Estimated by a model fitted to DFT

[ML-HSE06] HfO2 (Pca21), extra, interstitial N atom beside substitutional Cd on the Hf sublattice: reaction energy gain for Cd_Hf(-2) + N_i(-1) → Cd_Hf–N_i(-3) = -0.14 eV
[ML-HSE06] Hf0.5Zr0.5O2 in hafnia's polar orthorhombic form, with Hf and Zr in alternate (001) planes, B atom occupying a Zr site next to Si replacing a Hf atom: pair binding energy at total charge 0 = 0.87 eV
[ML-predicted HSE06] wurtzite GaN, Cd_Ga-N_i pair: binding energy with pair and constituents neutral = 2.36 eV
[ML-estimated HSE06] 4H-SiC, Cl substituting for C paired with a S atom occupying a C site: binding energy associated with Cl_C(0) + S_C(0) → Cl_C–S_C(0) = 0.72 eV
[ML-estimated HSE06] wurtzite AlN, H atom at an interstitial site beside Se in place of one N atom: pair binding energy for a Fermi level at mid-gap = 0.05 eV
[surrogate HSE06] monoclinic ZrO2, Cl replacing an O atom next to W on the Zr site: E_B (neutral) = 0.87 eV
[ML-HSE06] θ-Al2O3, As on O's site next to Lu on Al's site: binding energy (positive if they attract) (As_O(+2) + Lu_Al(0) → As_O–Lu_Al(+2)) = 0.53 eV
[ML-estimated HSE06] anatase TiO2 (I41/amd), Sc on Ti's site next to Zr on Ti's site: energy released by the reaction Sc_Ti(-1) + Zr_Ti(0) → Sc_Ti–Zr_Ti(-1) = -0.06 eV
[ML-predicted HSE06] zinc-blende SiGe, O_Ge-P_Ge complex, an ordered alloy: complex binding energy for total charge +1 = 0.56 eV
[surrogate HSE06] c-In2O3, Li substituting for In paired with a Na_i interstitial: neutral complex dissociation energy = 2.64 eV